Formula; Symmetry; Theory; Vd
Ba5Y2Pb2S2O15; P-1; ML-r2SCAN shifted to the HSE06 gap; 30.5
C9H11P3O2S; Cc; ML-r2SCAN+rVV10 shifted to the HSE06 gap; 23.2
cesium potassium zinc chloride (CsK2ZnCl5); I4/mcm; ML-r2SCAN+rVV10 shifted to the HSE06 gap; 50.0
rubidium actinium bismuth oxide (Rb3AcBi2O6); P-3m1; ML-r2SCAN shifted to the HSE06 gap; 21.9
RbMgI2Cl; P21/m; ML-r2SCAN+rVV10 shifted to the HSE06 gap; 28.8
C8H14Se5; P21; ML-r2SCAN+rVV10 shifted to the HSE06 gap; 9.2
B6H14Cl2N2O2Pd; Pc; ML-r2SCAN+rVV10 shifted to the HSE06 gap; 35.4
strontium niobium oxide (Sr14Nb6O29); P1; ML-r2SCAN shifted to the HSE06 gap; 32.9
rubidium iridium hydride (Rb3IrH6); Fm-3m; ML-r2SCAN shifted to the HSE06 gap; 30.2
silver zinc fluoride (AgZn2F5); C2/m; ML-r2SCAN shifted to the HSE06 gap; 59.0
Rb5Be5I9Br6; C2/c; ML-r2SCAN+rVV10 shifted to the HSE06 gap; 30.0
tin manganese iodide (Sn2MnI6); P-31m; ML-r2SCAN+U+rVV10 shifted to the HSE06 gap; 8.3